Estimated by a model fitted to DFT

At the estimated HSE06 level, a Cr_i interstitial next to a potassium atom at an interstitial site in monoclinic ZrO2 shows a binding energy when E_F lies at mid-gap of -0.14 eV. According to surrogate HSE06, a nearest-neighbor pair of scandium substituting for hafnium and niobium replacing a hafnium atom in HfO2 in Pca21 (remark: shallow levels aren't counted) has a transition level below conduction band (+1/0) of 5.52 eV. According to estimated DFT-HSE06, vanadium (V, which isn't a vacancy) on Si's site next to vanadium (V, which isn't a vacancy) on Si's site in 4H-SiC in P63mc (remark: shallow levels aren't counted) has an E_CBM - E(1+/2+) of 2.69 eV. At the surrogate HSE06 level, an extra Cu atom between lattice sites in the first coordination shell of substitutional Mg on the C site in C in Fd-3m shows a binding energy (positive if they attract) (Mg_C(0) + Cu_i(+1) → Mg_C–Cu_i(+1)) of 2.8 eV. At the surrogate r2SCAN level, ruthenium migration by the interstitial mechanism in In2O3 in Ia-3 (bixbyite, charge +3) shows a migration energy of 1.84 eV. According to ML-predicted HSE06, Sr on the Al site beside substitutional Sb on the Al sublattice in α-Al2O3 has a pair binding energy (Sb_Al(0) + Sr_Al(-1) → Sb_Al–Sr_Al(-1)) of 0.29 eV. At the estimated HSE06 level, a complex of C substituting for O and a P atom occupying a Sn site in rutile SnO2 shows a binding energy with pair and constituents neutral of 2.03 eV. According to surrogate HSE06, interstitial Be beside an extra, interstitial Be atom in beta-Ga2O3 in C2/m has a binding energy (positive if they attract) (Be_i(0) + Be_i(+2) → Be_i–Be_i(+2)) of 0.65 eV.